Neural-network predictions for known or invented materials.

When an Y3Pt gate electrode on a-SiO2 is calculated with ML-DFT (r2SCAN) (remark: a learned potential made the glass; this method failed a lab check), the EWF is 3.18 eV.
When Al2Cd2CsF11 (I4/mmm) is calculated with ML-DFT (r2SCAN), the effective mass of a hole (m*_h) is 6.3 mₑ.
We ran ML-r2SCAN+rVV10 on a (0001)-oriented surface of Bi2SrSe4 (R-3m) and found that its ionization potential (IP) is 6.28 eV.
When In0.1875Ga0.8125Sb/In0.125Al0.5625Ga0.3125Sb on InAs(001) is calculated with ML-HSE06 + SOC (remark: this method failed a lab check), the band offset CBM(In0.125Al0.5625Ga0.3125Sb) − CBM(In0.1875Ga0.8125Sb) is 0.49 eV.